compound  space group  case  method  remark  result
HPtGaO4  Imma  -  ML-r²SCAN  -  bulk modulus 168 GPa
Fe5Ir21Mn10  P4/mmm  -  ML-r²SCAN  -  shear modulus 140 GPa
a-Hf0.7Ga0.3O1.59N0.18/GaN heterojunction  -  -  ML-r2SCAN with hybrid band edges  a learned potential made the glass; this method failed a lab check  electron barrier 1.5 eV
Ge0.125Si0.875/Ge0.34375Si0.65625 heterojunction on Si0.75Ge0.25(001)  -  -  ML-HSE06 with spin–orbit coupling  this method failed a lab check  electron barrier from the first layer into the second 0.2 eV
AuBa2Zn2  C2/m  -  ML-r²SCAN  -  estimated band gap 0.0 eV
cubic LuS(100)/rhombohedral BiI3(0001)  -  -  ML-r2SCAN+rVV10 with HSE06 band edges  this method failed a lab check  electron barrier -0.3 eV
amorphous Zn–Ba–Si–O (15.7 at.% Zn, 15.3 at.% Ba, 12.7 at.% Si and 56.3 at.% O)  -  -  ML-r²SCAN  a learned potential made the glass  static dielectric constant 11
monolayer PbI2 in contact with Sb(01-12)  -  -  ML-r2SCAN+rVV10  -  unrelaxed work of separation 0.2 J/m²
Re(0001) deposited on WSi2(001)  -  -  ML-r2SCAN+rVV10  this method failed a lab check  work of separation 4.7 J/m²
Li(110) deposited on YAlO3(001)  -  -  ML-r2SCAN+rVV10 with HSE06 band edges  -  electron barrier 2.4 eV
Mn2RhPd2  Cmmm  -  ML-r²SCAN  -  estimated band gap 0.0 eV
Be3Ge5Ho3Lu2Ni2  P3m1  -  ML-r²SCAN  -  bulk modulus 103 GPa
amorphous Ge13S9Te78  -  -  an ML model of a learned potential  -  density 5.3 g/cm³
Rb2CuCrH6  Fm-3m  (111) surface  ML-r²SCAN  -  ionization potential 2.4 eV
ordered ZrSe0.5S1.5  C2/m  Al-for-Zr substitution  ML-r2SCAN+rVV10 with HSE06 band edges  further charges may be stable  transition level above valence band (0/-1) 0.1 eV
ZnTe/ZnTe0.4375S0.5625 heterojunction on GaAs(001)  -  -  ML-HSE06 with spin–orbit coupling  this method failed a lab check  electron barrier from the first layer into the second -0.3 eV